According to ML-r²SCAN, Ag5Zn4Al2 in C2/m has a bulk resistivity times mean free path along the axis where the product is largest of 14.3 ×10⁻¹⁶ Ω m².
At the ML-r²SCAN level, Sr8CuGa2 in C2/m shows a bulk resistivity times mean free path along the axis where the product is largest of 73 ×10⁻¹⁶ Ω m².
According to ML-r²SCAN, CaAuZnMg2 in Imm2 has a bulk resistivity times mean free path along the axis where the product is largest of 12.2 ×10⁻¹⁶ Ω m².
According to ML-r²SCAN, NiAg2 in C2/m has a bulk resistivity times mean free path along the axis where the product is largest of 13.2 ×10⁻¹⁶ Ω m².
At the ML-r²SCAN level, MgTa2HgO2 in R-3m shows a bulk resistivity times mean free path along the axis where the product is largest of 110 ×10⁻¹⁶ Ω m².
At the ML-r²SCAN level, Zr2TaB6 in P6/mmm shows a bulk resistivity times mean free path along the axis where the product is largest of 10.6 ×10⁻¹⁶ Ω m².
At the ML-r²SCAN level, AgCo4As2 in P42/mnm shows a bulk resistivity times mean free path along the axis where the product is largest of 24.8 ×10⁻¹⁶ Ω m².
At the ML-r²SCAN level, Ba3Cu8Ga6 in Fmmm shows a bulk resistivity times mean free path along the axis where the product is largest of 23.4 ×10⁻¹⁶ Ω m².
According to ML-r²SCAN, MnPdAu in P1 has a bulk resistivity times mean free path along the axis where the product is largest of 24.0 ×10⁻¹⁶ Ω m².
According to ML-r²SCAN, Tb2Ir5Ge4 in Fmmm has a bulk resistivity times mean free path along the axis where the product is largest of 39.5 ×10⁻¹⁶ Ω m².
According to ML-r²SCAN, Y3NiAl3Ge2 in P-62m has a bulk resistivity times mean free path along the axis where the product is largest of 25.7 ×10⁻¹⁶ Ω m².
According to ML-r²SCAN, Hf2IrPt in Cmcm has a bulk resistivity times mean free path along the axis where the product is largest of 42.0 ×10⁻¹⁶ Ω m².
According to ML-r²SCAN, ZrTe in Pnma has a bulk resistivity times mean free path along the axis where the product is largest of 60 ×10⁻¹⁶ Ω m².
According to ML-r²SCAN, HfVGa2 in P4/mmm has a bulk resistivity times mean free path along the axis where the product is largest of 21.0 ×10⁻¹⁶ Ω m².
At the ML-r²SCAN level, Sr2Pd6Si3 in P-62m shows a bulk resistivity times mean free path along the axis where the product is largest of 25.5 ×10⁻¹⁶ Ω m².
According to ML-r²SCAN, PtNbRhIr in Imm2 has a bulk resistivity times mean free path along the axis where the product is largest of 14.0 ×10⁻¹⁶ Ω m².
At the ML-r²SCAN level, MgSn4Ge in Pmmm shows a bulk resistivity times mean free path along the axis where the product is largest of 24.9 ×10⁻¹⁶ Ω m².
According to ML-r²SCAN, Ca8Ga7Bi3Rh12Au9 in P-3m1 has a bulk resistivity times mean free path along the axis where the product is largest of 59 ×10⁻¹⁶ Ω m².
According to ML-r²SCAN, MoIr3 in Pmmn has a bulk resistivity times mean free path along the axis where the product is largest of 12.7 ×10⁻¹⁶ Ω m².
According to ML-r²SCAN, ScGa4 in I4/mmm has a bulk resistivity times mean free path along the axis where the product is largest of 23.5 ×10⁻¹⁶ Ω m².
At the ML-r²SCAN level, AlNi2Pt8 in C2/m shows a bulk resistivity times mean free path along the axis where the product is largest of 16.3 ×10⁻¹⁶ Ω m².
According to ML-r²SCAN, Sr2Zn15Au2 in R-3m has a bulk resistivity times mean free path along the axis where the product is largest of 18.0 ×10⁻¹⁶ Ω m².
At the ML-r²SCAN level, TbMn4Fe8 in I4/mmm shows a bulk resistivity times mean free path along the axis where the product is largest of 26.0 ×10⁻¹⁶ Ω m².
According to ML-r²SCAN, La2Rh4IrB4 in Fmmm has a bulk resistivity times mean free path along the axis where the product is largest of 33.1 ×10⁻¹⁶ Ω m².
At the ML-r²SCAN level, ZrNbPdAg in P4mm shows a bulk resistivity times mean free path along the axis where the product is largest of 16.1 ×10⁻¹⁶ Ω m².
According to ML-r²SCAN, BaYIn6 in Pbam has a bulk resistivity times mean free path along the axis where the product is largest of 25.8 ×10⁻¹⁶ Ω m².
According to ML-r²SCAN, La3Zn2Cu9 in Immm has a bulk resistivity times mean free path along the axis where the product is largest of 23.0 ×10⁻¹⁶ Ω m².
According to ML-r²SCAN, Ca2Ga13Re3Rh in Ama2 has a bulk resistivity times mean free path along the axis where the product is largest of 46.2 ×10⁻¹⁶ Ω m².
At the ML-r²SCAN level, La2Pd3Au4 in P-6m2 shows a bulk resistivity times mean free path along the axis where the product is largest of 29.3 ×10⁻¹⁶ Ω m².
At the ML-r²SCAN level, YAuZnAl2 in I4122 shows a bulk resistivity times mean free path along the axis where the product is largest of 17.0 ×10⁻¹⁶ Ω m².
At the ML-r²SCAN level, Ta3Nb3SnPtC2 in Cmcm shows a bulk resistivity times mean free path along the axis where the product is largest of 37.6 ×10⁻¹⁶ Ω m².
At the ML-r²SCAN level, CrRh6Pt in P4/mmm shows a bulk resistivity times mean free path along the axis where the product is largest of 6.9 ×10⁻¹⁶ Ω m².